| Crystal | Space group | Theory | Remark | Result |
|---|---|---|---|---|
| ZrO2 with a Pt3Al metal gate, with 4.5 O/nm² at the interface | - | ML-r²SCAN | a learned potential made the glass | unrelaxed work of separation 3.3 J/m² |
| amorphous Ti70Li20Sc10 oxide | - | ML-r2SCAN+rVV10 | a learned potential made the glass | formation energy -3.3 eV/atom |
| Ba9Ta16Si3B | C2/m, monoclinic | ML-HSE06 | - | predicted band gap 0.0 eV |
| monolayer GaTe on Hf(0001) | - | ML-r2SCAN+rVV10 | - | unrelaxed work of separation 1.8 J/m² |
| ZnS1−xSex (x = 0.8125)/In0.625Al0.375As0.125P0.875 heterojunction (substrate: GaAs(110)) | - | ML-HSE06+SOC | this method failed a lab check | electron barrier from the first layer into the second 0.2 eV |
| LaYMg3Al9In9 | R3m, rhombohedral | ML-r²SCAN | - | mean linear thermal expansion at 300 K 18 ppm/K |
| TiTe2/ML BiOCl | - | ML-r2SCAN+rVV10 with HSE06 band edges | this method failed a lab check | electron barrier 0.3 eV |
| AgCdInSe3 | C2221, orthorhombic | an ML model of an optimally tuned hybrid with spin-orbit coupling | - | predicted band gap 1.3 eV |